Please note that all values here are machine-learned estimates of the indicated method's results, not actual calculations or measurements. Some random noise has been added.

Estimated HSE06 | Zr on Si's site next to interstitial S in diamond cubic Si (Fd-3m) | complex binding energy (neutral defects, energy released on pairing) | about 2.1 eV
The estimated r2SCAN prediction for the bulk-to-interface transfer energy (dopant energy at the best interface site minus that in the semiconductor) of CaSi on Ge(001) with Al substituting for Ge at the interface (remark: an idealized interface) is about -0.5 eV.
Estimated HSE06 | a complex of an interstitial niobium atom and a copper dopant on a germanium site in zinc-blende SiGe (ordered alloy phase) | E$_{bind}$ (neutral pair from neutral constituents, positive if bound) | 2.39 eV
Applied to the Sn(100)/lithiophosphate-type Li₃PO₄(110) junction incorporating N at a dose of 3.5e14 cm^-2 (remark: not checked against measurements), estimated r2SCAN gives the relaxed interfacial work of separation as 0.3 J m-2.
Estimated HSE06 pair binding energy for neutral defects (energy released on pairing) for Al on Ge's site next to P on Si's site in zinc-blende SiGe (F-43m, an ordered alloy): about 1.60 eV.
Question: For Fe on Sr's site next to vanadium on Ti's site in tetragonal SrTiO3 (I4/mcm), what is the binding energy (positive if they attract) (between neutral defects) in estimated HSE06? Answer: 0.9 eV.
The predicted segregation energy for the Ti₃Cu₄/Si(001) interface with the Au_i defect (remark: an idealized interface), using estimated r2SCAN, is -3.0 eV.
Next is Al₃Sc(111) in contact with Ti-terminated aluminium diboride-type TiB₂(0001) across an interface containing 13.6 atoms/nm² of Cl (remark: not checked against measurements), where estimated r2SCAN puts the work of separation (relaxed separated slabs minus the joined interface, per unit area, with the impurity on its preferred side) at 0.5 J m-2.
We consider the Ru(0001)/fluorite-type SrF₂(110) boundary decorated with Al impurities at 8.5e14 cm⁻² (remark: this method failed a lab check: a work of adhesion's change between two substrates), for which the estimated r2SCAN+rVV10 film-substrate work of separation (including relaxation, with the impurity remaining on the surface where it is more stable) is 0.8 J m-2.
Our estimated r2SCAN estimate of the best-site segregation energy for B at a site normally held by Si located at the Si(001)/Ga₀.₉Al₀.₁O₁.₅ boundary (remark: an idealized interface; a learned potential made the glass) is about 0.0 eV.
For Cl on Sb's site next to Se on Sb's site in zinc-blende GaSb (F-43m), we find the estimated HSE06 binding energy (energy cost of separating the pair) for neutral defects to be 0.39 eV.
If you need the relaxed separation energy per unit area for the CuAu(101)/cuprite-type Cu₂O(111) stack with F at a dose of 7.5e14 cm^-2 between the layers (remark: not checked against measurements), estimated r2SCAN gives 0.69 J m-2.
Within estimated HSE06, the binding energy (positive if they attract) (between neutral defects) for Mg on Ge's site next to interstitial O in alpha-quartz GeO2 (P3121) comes to 2.1 eV.
Going by estimated HSE06, the pairing energy (neutral pair from neutral constituents, energy released on pairing) for a defect pair of an interstitial vanadium atom and an interstitial ruthenium atom in α-Ge should be 1.6 eV.
When lithium incorporated on the tungsten sublattice neighboring an interstitial zinc atom (Li_W–Zn_i) in 2H-WSe2 (#194) is treated with estimated HSE06, the pair binding energy for neutral pair from neutral constituents (> 0 is attractive) is 2.2 eV.
The estimated r2SCAN number for the bulk-to-interface transfer energy (dopant energy at the best interface site minus that in the semiconductor) of Si₀.₆Ca₀.₄O₁.₁₆N₀.₂₉ on SiGe(001) with one Al atom in place of a host Si atom at the interface (remark: an idealized interface; a learned potential made the glass) is -1.03 eV.
